ZnCd₃Si₄P₈ (space group Pmma, no. 51) by ML-HSE06 → high-frequency relative permittivity 9.0
SrCaCdAsP (space group Cmc21) by ML-r²SCAN → r2SCAN high-frequency relative permittivity 8.6
RaSrZn2O2S2 (space group P3m1) by ML-r²SCAN → high-frequency relative permittivity 4.45
Ba₂CaGa₂P₄ (space group C2/m, no. 12) by ML-r²SCAN and r²SCAN+rVV10 → high-frequency relative permittivity 9.4